formula, method, remark, electron injection barrier [eV]
Sc2Pt contact to Ga2AsSb (001), ML-r2SCAN with HSE06 band edges, this method failed a lab check, -0.12
LaS on AlGaSb2(110), ML-r2SCAN with HSE06 band edges, this method failed a lab check, 0.57
TiS contact to AlSb (001), ML-r2SCAN with HSE06 band edges, this method failed a lab check, 1.16
Eu contact to 6H-SiC (0001), ML-r2SCAN with HSE06 band edges, this method failed a lab check, 0.71
"Re2P on Si(001), with segregated N", ML-r2SCAN with HSE06 band edges, this method failed a lab check, 0.56
BeCu contact to SiGe (110), ML-r2SCAN with HSE06 band edges, this method failed a lab check, 0.65
CoSn2 contact to ZnS (001), ML-r2SCAN with HSE06 band edges, this method failed a lab check, 1.51
MgRh on ZnSe(001), ML-r2SCAN with HSE06 band edges, this method failed a lab check, 0.93
LaOs2 contact to BAs (110), ML-r2SCAN with HSE06 band edges, this method failed a lab check, 1.43
Ni3Sn4 on diamond(110), ML-r2SCAN with HSE06 band edges, this method failed a lab check, 4.22
Nb3Os contact to diamond (001), ML-r2SCAN with HSE06 band edges, this method failed a lab check, 3.97
W5Si3 on diamond(001), ML-r2SCAN with HSE06 band edges, this method failed a lab check, 4.36
RuGa contact to Ge (001), ML-r2SCAN with HSE06 band edges, this method failed a lab check, 0.65
OsB2 contact to AlP (110), ML-r2SCAN with HSE06 band edges, this method failed a lab check, 0.62
NbRh contact to ZnS (001), ML-r2SCAN with HSE06 band edges, this method failed a lab check, 1.10
Ta2Co contact to β-Ga2O3 (010), ML-r2SCAN with HSE06 band edges, this method failed a lab check, 0.17
Nb4N5 contact to AlN (10-10), ML-r2SCAN with HSE06 band edges, this method failed a lab check, 2.66
ZrIr2 contact to diamond (001), ML-r2SCAN with HSE06 band edges, this method failed a lab check, 4.13
RuSb contact to c-BN (110), ML-r2SCAN with HSE06 band edges, this method failed a lab check, 3.03
"IrSn contact to Si (001), with Er segregated at the interface", ML-r2SCAN with HSE06 band edges, this method failed a lab check; 4f levels left out, 0.50
Er5Ga3 contact to BP (001), ML-r2SCAN with HSE06 band edges, this method failed a lab check; 4f levels left out, 0.77
PdSi contact to 4H-SiC (0001), ML-r2SCAN with HSE06 band edges, this method failed a lab check, 1.65
YGa6 on Si(110), ML-r2SCAN with HSE06 band edges, this method failed a lab check, 0.51
LaSi contact to AlGaN2 (000-1), ML-r2SCAN with HSE06 band edges, this method failed a lab check, 1.96